Surrogate-model predictions

3C-carborundum, defect pair of Si-site N and C-site Se by surrogate HSE06 hybrid DFT → association energy for Fermi energy at the conduction band edge (isolated defects minus complex) 1.9 eV
monoclinic HfO2 (space group P21/c), interstitial Be next to interstitial Li by ML-estimated HSE06 hybrid DFT (remark: shallow levels aren't counted) → (+/-) transition level above the valence band 5.15 eV
β-Ga2O3 (space group C2/m), F on O's site next to interstitial Na by ML-predicted HSE06 hybrid DFT → association energy for Fermi energy at the conduction band edge (isolated defects minus complex) -0.34 eV
rutile germanium oxide (space group #136), defect pair of Ge-site P and a Mn interstitial by estimated HSE06 hybrid DFT (remark: shallow levels aren't counted) → (2+/+) double donor level below the conduction band 1.23 eV
elemental silicon (Si), defect pair of a substitutional F dopant and a Ni interstitial by ML-HSE06 hybrid DFT (remark: shallow levels aren't counted) → (0/-) acceptor level above the valence band 0.81 eV
indium(III) phosphide (InP), defect pair of In-site Si and In-site Y by ML-estimated HSE06 hybrid DFT → association energy for Si_{In} (q = +1) + Y_{In} (q = 0) -> (Si_{In}-Y_{In}) (q = +1) (isolated defects minus complex) 0.07 eV
m-zirconium oxide, defect pair of a Zr vacancy and a N interstitial by ML-predicted HSE06 hybrid DFT (remark: shallow levels aren't counted) → (+/-) transition level above the valence band 1.87 eV
indium gallium zinc oxide (InGaZnO4) (space group #10), defect pair of In-site Na and In-site Si, an ordered alloy by surrogate HSE06 hybrid DFT → association energy for Na_{In} (q = 0) + Si_{In} (q = +1) -> (Na_{In}-Si_{In}) (q = +1) (isolated defects minus complex) 0.77 eV
alpha-aluminium oxide (space group #167), defect pair of a Cu interstitial and a F interstitial by surrogate HSE06 hybrid DFT (remark: shallow levels aren't counted) → (0/2-) transition level below the conduction band 0.57 eV
aluminium arsenide (AlAs), diffusion of the Ba_{Al}-V_{Al} complex, q=-4 by surrogate r2SCAN meta-GGA → migration barrier 2.47 eV
molybdenite (molybdenum(IV) sulfide) (space group #194), defect pair of S-site N and a Mo vacancy by ML-predicted HSE06 hybrid DFT → association energy for N_{S} (q = 0) + V_{Mo} (q = 0) -> (N_{S}-V_{Mo}) (q = 0) (isolated defects minus complex) 0.45 eV
gallium(III) nitride (GaN), defect pair of Ga-site Cu and N-site P by estimated HSE06 hybrid DFT (remark: shallow levels aren't counted) → (3+/2+) triple donor level above the valence band 0.41 eV